Estimates, from a fitted model

Columns: ML-estimated highest phonon frequency [cm⁻¹]; ML-estimated enthalpy of formation [eV/atom]; ML-estimated bulk modulus [GPa]
Ge0.95Pt0.05O2 (P3221): 970 -1.8 46.6
Yb4S3N2: 457 -2.1 89
Al0.85Ni0.15BiBr6: 365 -0.9 11.1
LiZrNTe: 615 -1.4 74
NaPt0.2Ru0.8F6: 680 -2.2 19.9
Li2SiS3: 583 -1.2 39.6
VFeWO7: 1012 -2.1 80
La2Ir2O7: 647 -2.3 179